Machine-learning estimates for known or invented materials (not simulated directly):

## Rb2Ge3Br8 in C2/m
ML-r2SCAN+rVV10 results
average electron effective mass: 0.60 m₀

## I41/amd dimolybdenum nitride (101)/Pnma tin selenide (100)
ML-r2SCAN+rVV10 with HSE06 band edges results
remark: this method failed a lab check
Schottky barrier Φ_n: 0.06 eV

## spinel Y2MgSe4, substitutional Zr on the Y site
ML-r2SCAN+rVV10 with HSE06 band edges results
remark: further charges may be stable
(+/0) thermodynamic transition level above the valence band edge: 1.83 eV

## amorphous Hf29Zr29Al22Ta20 oxide
ML-r2SCAN+rVV10 results
remark: a learned potential made the glass
gravimetric density: 6.91 g/cc

## HgSbP in C2
ML-r2SCAN+rVV10 results
estimated energy gap: 0.00 eV

## TiPoO4 in Cmc21
ML-B3LYP results
clamped-ion dielectric permittivity ε(∞): 5.51

## MgMn12Zn10Rh4Au in P4mm
ML-r²SCAN results
estimated energy gap: 0.00 eV

## Cd2OSe in I-42d, Co on Cd's site
ML-r2SCAN with HSE06 band edges results
remark: further charges may be stable
(+/0) thermodynamic transition level above the valence band edge: 0.58 eV

## Co2PtCu2 in P4/mmm
ML-r²SCAN results
E_f: -0.03 eV atom⁻¹

## Fr2TaSCl5 in I4mm
ML-r2SCAN+rVV10 results
average electron effective mass: 2.12 m₀

## Tb9Al3C6S34 in P1
ML-r2SCAN+rVV10 results
isotopically pure average lattice thermal conductivity at 300 K (r2SCAN, BTE): 0.89 W/(m·K)

## Cu6PtSn2 in P-62m
ML-PBEsol with spin–orbit coupling results
ρ(300 K): 12.2 micro-ohm cm